Formula  Symmetry  Case  Functional  Remark  Result
Ni6Sn2Si  P-62m  -  ML-DFT-r2SCAN  -  compression modulus 170 GPa
largely disordered Lu3Nb/a-SiO2 interface  -  -  ML-DFT-r2SCAN  a learned potential made the glass; this method failed a lab check  effective metal work function 3.23 eV
a-B0.81Hf0.19O1.59  -  -  ML-DFT-r2SCAN  a learned potential made the glass  low-frequency dielectric constant 5.76
PbUO4  Pbcm  La on Pb's site, in the growth that favours it most  ML-r2SCAN with HSE06 band edges  further charges may be stable  formation energy (EF = Eg/2) 0.09 eV
Li2B4O7 (100) surface  I4_1cd, No. 110  -  ML-DFT-r2SCAN  -  E_vac − E_VBM 6.48 eV
NiCoFeO4  Imma, No. 74  -  ML-r2SCAN+U  -  static k value 11.8
LaAlxSc1−xO3 (x = 0.75)–CaZrO3 heterointerface (substrate: K0.5Ag0.5NbO3(001))  -  -  an ML model of a dielectric-dependent hybrid + SOC  this method failed a lab check  conduction band discontinuity ΔEc (positive if higher in CaZrO3) -0.27 eV
BiPaSe4  P2/m, No. 10  migration of the Bi interstitial, ion charge: 2, path: the easiest  ML-HSE06 on a learned potential's paths  -  migration barrier Em 0.94 eV
ErH2/Ge(001) interface  -  -  ML-r2SCAN with HSE06 band edges  this method failed a lab check; 4f levels left out  n-SBH 0.29 eV
a-As0.49S0.42Se0.09  -  -  ML-r2SCAN with HSE06's shift  a learned potential made the glass; this method failed a lab check  predicted Tauc optical gap 1.73 eV
crystalline TaWN2/a-Al2O3 interface  -  -  ML-DFT-r2SCAN  a learned potential made the glass; this method failed a lab check  effective metal work function 4.83 eV
LaFe3Os2 (10-12) surface  P6/mmm, No. 191  -  ML-DFT-r2SCAN  -  work function φ 3.57 eV
MgF2(110)/Cu3Au(111) interface  -  -  ML-r2SCAN+rVV10  this method failed a lab check  work of separation W_sep 0.54 J/m^2
Y2Si2O7(110)/Bi(0001) interface  -  -  ML-r2SCAN+rVV10 with HSE06 band edges  -  n-SBH 3.09 eV
Hf2MoO7  P-1, No. 2  -  ML-r2SCAN+rVV10  -  ΔHf -3.11 eV per atom
Rh2MgCu2  P4/mbm, No. 127  -  ML-DFT-r2SCAN  -  plasma frequency ωp 3.47 eV